Machine-learning estimates, not calculations

| formula | space group | system | method | remark | result |
|---|---|---|---|---|---|
| ferroelectric orthorhombic hafnium oxide | - | B$_\text{Hf}$–Mg$_\text{Hf}$ center | surrogate HSE06 | - | E$_{bind}$ (energy released on pairing) for B$_\text{Hf}^{2-}$ + Mg$_\text{Hf}^{2-}$ → (B$_\text{Hf}$-Mg$_\text{Hf}$)$^{4-}$ -0.26 eV |
| 2H-tungsten disulfide | P6$_{3}$/mmc | Si$_\text{S}$–Sr$_\text{W}$ center | ML-predicted HSE06 | - | E$_{bind}$ (energy released on pairing) for neutral pair from neutral constituents 1.36 eV |
| α-quartz silica | - | N$_\text{O}$–Cu$_\text{i}$ center | surrogate HSE06 | - | E$_{bind}$ (energy released on pairing) for neutral pair from neutral constituents 4.74 eV |
| hexagonal lanthanum oxide | - | Sc hopping between interstitial positions, 3+ charge state | surrogate r²SCAN | - | migration barrier 1.42 eV |
| MoS2 | P63/mmc | Te migration by the interstitial mechanism, bulk 2H, charge +2 | estimated HSE06 | - | migration barrier 1.44 eV |
| BN | F-43m | Pt migration by the interstitial mechanism, zinc-blende, charge +1 | ML-r²SCAN | - | migration barrier 1.45 eV |
| α-gallium nitride | - | Cl$_\text{N}$–Ge$_\text{Ga}$ center | ML-HSE06 | - | E$_{bind}$ (energy released on pairing) for Cl$_\text{N}^{0}$ + Ge$_\text{Ga}^{1+}$ → (Cl$_\text{N}$-Ge$_\text{Ga}$)$^{1+}$ 0.55 eV |
| zinc-blende indium phosphide | F$\bar{4}$3m | Ga$_\text{In}$–Ga$_\text{P}$ center | surrogate HSE06 | shallow levels aren't counted | (0/1-) defect level below the bottom of the conduction band 0.45 eV |
| diamond-cubic germanium | - | Te$_\text{Ge}$–Ni$_\text{i}$ center | estimated HSE06 | - | E$_{bind}$ (energy released on pairing) for n-type limit, E$_{F}$ = E$_{c}$ -0.01 eV |
| monoclinic zirconia | P2$_{1}$/c | Mo$_\text{Zr}$–H$_\text{i}$ center | ML-estimated HSE06 | - | E$_{bind}$ (energy released on pairing) for Mo$_\text{Zr}^{1+}$ + H$_\text{i}^{1+}$ → (Mo$_\text{Zr}$-H$_\text{i}$)$^{2+}$ -0.09 eV |
| InGaZnO4 | P2/m | Hf on In's site next to Re on Zn's site, an ordered alloy | surrogate HSE06 | - | E$_{bind}$ (energy released on pairing) for Hf$_\text{In}^{1+}$ + Re$_\text{Zn}^{1+}$ → (Hf$_\text{In}$-Re$_\text{Zn}$)$^{2+}$ -0.14 eV |
| rutile germanium dioxide | P4$_{2}$/mnm | Li$_\text{Ge}$–Mg$_\text{Ge}$ center | ML-HSE06 | - | E$_{bind}$ (energy released on pairing) for Li$_\text{Ge}^{3-}$ + Mg$_\text{Ge}^{2-}$ → (Li$_\text{Ge}$-Mg$_\text{Ge}$)$^{5-}$ -2.28 eV |
| cubic yttrium oxide | - | Sn$_\text{Y}$–C$_\text{i}$ center | ML-predicted HSE06 | shallow levels aren't counted | (3+/1+) defect level above the top of the valence band 2.45 eV |
| α-alumina | R$\bar{3}$c | Na$_\text{Al}$–Sr$_\text{Al}$ center | ML-predicted HSE06 | shallow levels aren't counted | (2-/3-) defect level above the top of the valence band 2.47 eV |
| bixbyite indium oxide | - | H hopping between interstitial positions, 1+ charge state | ML-predicted HSE06 | - | migration barrier 0.96 eV |
| monoclinic gallium oxide | - | Lu$_\text{Ga}$–Mg$_\text{Ga}$ center | estimated HSE06 | - | E$_{bind}$ (energy released on pairing) for Lu$_\text{Ga}^{0}$ + Mg$_\text{Ga}^{1-}$ → (Lu$_\text{Ga}$-Mg$_\text{Ga}$)$^{1-}$ 0.04 eV |